Properties predicted by machine learning for possibly hypothetical materials:

K₂Ba₄Ni₅NpO₁₈ [P3̄m1]
functional: ML-r²SCAN+U
estimated minimum direct band gap: 0.80 eV

YRu₃B [Imma]
functional: ML-r2SCAN
ε″ (interband, 0.5 eV): 79

CsSc(SeO₃)₂ [Pnma]
functional: ML-r2SCAN
estimated band gap volume deformation potential: 0.59 eV

CuPdTe₄ [P2₁/c]
functional: ML-r²SCAN+rVV10
ρ: 7.74 g/cm3